tetragonal RhGe (space group I4_1/amd, #141) | ML-r2SCAN | plasma frequency ω_p: 3.7 eV
cubic Ca2Ta6FeSi4Ni5 (space group F-43m, #216) | ML-r2SCAN | plasma frequency ω_p: 1.4 eV
trigonal CoSb2N4 (space group P-3m1, #164) | ML-r2SCAN+rVV10 | plasma frequency ω_p: 1.9 eV
rhombohedral Pd6Ba2SiB (space group R-3m, #166) | ML-r2SCAN | plasma energy ħω_p (r2SCAN): 3.0 eV
V2Pt9Sb (space group P4/mmm) | ML-r2SCAN | plasma frequency ω_p: 2.9 eV
rhombohedral Pt2IrMg4 (space group R-3m, #166) | ML-r2SCAN | plasma frequency ω_p: 4.7 eV
orthorhombic Au2Ag5Cu (space group Pbam, #55) | ML-r2SCAN | plasma frequency ω_p: 7.7 eV
Ca3Al13SnPd7 (space group R3) | ML-r2SCAN | plasma frequency ω_p: 3.4 eV